A fitted model's guesses for materials that may not exist (not first-principles results):

[ML-r²SCAN+rVV10] Br₂I₂Ta (Immm, no. 71): average LTC at 300 K excluding isotope scattering, from r2SCAN Boltzmann transport calculations = 1.78 W m-1 K-1
[ML-DFT (r2SCAN)] Be₃MnS₄ (P3m1, no. 156), at T = 300 K: k_L (no isotope scattering) = 29.9 W m-1 K-1
[ML-r²SCAN+rVV10] Ag₂S₂SeSi (Imm2, no. 44), at T = 300 K: k_L (no isotope scattering) = 0.49 W m-1 K-1
[ML-DFT (r2SCAN)] O₄Rh₂Sr (Cc, no. 9): average LTC at 300 K excluding isotope scattering, from r2SCAN Boltzmann transport calculations = 8.7 W m-1 K-1